Machine-learning estimates for possibly hypothetical materials

ML-r2SCAN+rVV10 predicts that a-B0.21C0.03N0.38H0.38 (2.007 g/cc) (remark: a learned potential made the glass) has an E of 119 GPa.

ML-r2SCAN and r2SCAN+rVV10 gives HfTiAl14S26 [Pm] a high-frequency dielectric constant of 5.10.